According to ML-r²SCAN+rVV10 with HSE06 band edges, the PdTe2/single-layer MoTe2 junction (remark: this method failed a lab check) has an electron Schottky barrier of 0.84 eV.